ML-r²SCAN predicts that amorphous Zn₃₅.₁W₆.₁Ga₂.₂O₅₆.₆ (remark: a learned potential made the glass) has a low-frequency dielectric constant of 14.0.
ML-r²SCAN predicts that amorphous Si:H (37 at.% H, mass density 1.919 g cm⁻³) (remark: a learned potential made the glass) has a low-frequency dielectric constant of 10.6.
ML-r²SCAN predicts that amorphous Nb₂₃.₂Pb₉.₅O₆₇.₄ (remark: a learned potential made the glass) has a low-frequency dielectric constant of 24.1.
ML-r²SCAN gives amorphous B₁₂.₁Ti₁₁.₄Nb₁₀.₁O₆₆.₃ (remark: a learned potential made the glass) a low-frequency dielectric constant of 16.0.
ML-r²SCAN predicts that amorphous germanium-arsenic-selenium (21 at.% Ge, 10 at.% As and 69 at.% Se) (remark: a learned potential made the glass) has a low-frequency dielectric constant of 8.3.
ML-r²SCAN gives amorphous S68Bi32 oxide (remark: a learned potential made the glass) a low-frequency dielectric constant of 12.0.
ML-r²SCAN predicts that amorphous Si₂₇.₇Hf₅.₇O₆₆.₇ (remark: a learned potential made the glass) has a low-frequency dielectric constant of 5.04.
ML-r²SCAN predicts that amorphous magnesium-carbon-nitrogen (72 at.% Mg, 17 at.% C and 11 at.% N, mass density 2.227 g cm⁻³) (remark: a learned potential made the glass) has a low-frequency dielectric constant of 13.8.
ML-r²SCAN gives amorphous Zr₃₁.₁Al₂.₇O₆₆.₂ (remark: a learned potential made the glass) a low-frequency dielectric constant of 23.0.
ML-r²SCAN gives amorphous Si₁₈.₃Ti₁₈.₃O₄₄.₄N₁₉ (remark: a learned potential made the glass) a low-frequency dielectric constant of 13.7.
ML-r²SCAN predicts that amorphous La₃₉.₇Si₄.₉O₂₇.₇N₂₇.₇ (remark: a learned potential made the glass) has a low-frequency dielectric constant of 28.4.
ML-r²SCAN predicts that amorphous Ta₁₈.₆W₅.₉Ti₃.₇O₇₁.₈ (remark: a learned potential made the glass) has a low-frequency dielectric constant of 18.1.
ML-r²SCAN gives amorphous Ta₁₉.₄Ga₁₀.₅Ba₃O₆₇.₂ (remark: a learned potential made the glass) a low-frequency dielectric constant of 14.6.
ML-r²SCAN predicts that amorphous In₁₉.₇Hf₁₄.₄Zn₃.₈O₆₂.₁ (remark: a learned potential made the glass) has a low-frequency dielectric constant of 17.4.
ML-r²SCAN predicts that amorphous W86Ti14 oxide (remark: a learned potential made the glass) has a low-frequency dielectric constant of 12.9.
ML-r²SCAN predicts that amorphous Al37Si34B23P6 oxide (remark: a learned potential made the glass) has a low-frequency dielectric constant of 4.77.
ML-r²SCAN gives amorphous Al₁₆.₅Si₁₁.₉Ta₅.₇Ca₄.₂O₅₁.₂N₁₀.₅ (remark: a learned potential made the glass) a low-frequency dielectric constant of 9.2.
ML-r²SCAN predicts that amorphous Fe44La29Ge27 oxynitride with 50% N (remark: a learned potential made the glass) has a low-frequency dielectric constant of 19.1.
ML-r²SCAN gives amorphous Zr₂₁.₈Ta₇.₇Hf₂.₆O₆₇.₉ (remark: a learned potential made the glass) a low-frequency dielectric constant of 22.6.
ML-r²SCAN predicts that amorphous Si₂₄.₇Al₅Na₃.₂Zr₂.₉O₆₄.₂ (remark: a learned potential made the glass) has a low-frequency dielectric constant of 5.33.
ML-r²SCAN predicts that amorphous Y48In28Si24 oxide (remark: a learned potential made the glass) has a low-frequency dielectric constant of 14.4.
ML-r²SCAN gives amorphous Ta₂₄.₂Zn₇.₆O₆₈.₂ (remark: a learned potential made the glass) a low-frequency dielectric constant of 18.3.
ML-r²SCAN gives amorphous Ta47Zr27Y26 oxide (remark: a learned potential made the glass) a low-frequency dielectric constant of 20.5.
ML-r²SCAN gives amorphous In43Ca40W17 oxide (remark: a learned potential made the glass) a low-frequency dielectric constant of 15.4.